Machine-learning estimates, not calculations

Calculations on a nearest-neighbor pair of Sn at a Ga site and In in place of one Ga atom in zinc-blende GaAs with ML-HSE06 yield a binding energy of the neutral pair of -0.02 eV. Calculations on an extra H atom between lattice sites immediately neighbouring Re at a site normally held by Hf in hafnon, HfSiO4 with ML-predicted HSE06 yield an energy gain upon Re_Hf(-1) + H_i(-1) → Re_Hf–H_i(-2) of 0.61 eV.